Throughout this document, values are a machine-learned model's estimates of what the named functional would produce, not calculations or measurements. Some random noise has been added.

Within surrogate r2SCAN+rVV10, the interfacial work of separation for Ir(001) on rock salt-type TiN(001) with 10.0 Mn atoms per square nanometre between them (remark: this method has passed no lab check, and failed one on pairs that react) comes to 4.4 J/m2.
Evaluating the work of adhesion (energy per area to part the interface into relaxed surfaces, leaving the impurity where the energy is lower) for Ir(111) in contact with baddeleyite-type ZrO2(-111) across an interface containing S impurities at 9.0e14 cm⁻² (remark: this method failed a lab check: a work of adhesion's change between two substrates) with surrogate r2SCAN+rVV10 gives 0.67 J/m².
Property: interfacial work of separation (both surfaces relaxed, impurity retained by the one that binds it more strongly); system: TaN(10-10) (tungsten carbide structure) covered first with B at a dose of 1.1e15 cm^-2 and then with Cr(110) (remark: not checked against measurements); surrogate r2SCAN value: about 2.1 J/m2.
The surrogate r2SCAN+rVV10 functional places the work of adhesion (energy per area to part the interface into relaxed surfaces, leaving the impurity where the energy is lower) for Cr(110) deposited over 1.2e15 B atoms per square centimetre on Pb-ended PbTiO3(100) (tetragonal perovskite structure) (remark: this method failed a lab check: a work of adhesion's change between two substrates) at 1.55 J/m2.
When Co(0001) on fluorite-type ThO2(111) with an amount of F equivalent to 1/2 ML between them (remark: not checked against measurements) is treated with surrogate r2SCAN, the relaxed film-substrate work of separation is 1.0 J/m².
The table lists the surrogate r2SCAN+rVV10 relaxed adhesion energy (work per area to split the interface, minimized over which surface keeps the impurity) for the W(110)-on-YF3(001) (β-YF3 structure) interface carrying 3.4 Cl atoms per square nanometre (remark: this method failed a lab check: a work of adhesion's change between two substrates) as 0.6 J/m2.
The short answer is that the surrogate r2SCAN relaxed separation work (lower of the values for leaving the impurity on the film or on the substrate) for the Rh(001)/In2O3(110) (bixbyite structure) stack with 12.4 N atoms per square nanometre between the layers (remark: not checked against measurements) is 0.10 J/m².
Applied to Ir(111) on corundum-type Al2O3(01-12) with Cl at 6.2 atoms per nm² trapped beneath the film (remark: not checked against measurements), surrogate r2SCAN gives the relaxed work of separation (cost per unit area of detaching the film, with the impurity on the more favourable face) as about 0.1 J/m2.
System: Pb(001)/caesium chloride-type RuSi(110) with B impurities at 4.9e14 cm⁻² between film and substrate (remark: this method has passed no lab check, and failed one on pairs that react); functional: surrogate r2SCAN+rVV10; separation energy per unit area (after relaxation, impurity kept on the side that minimizes the energy): 1.38 J/m2.
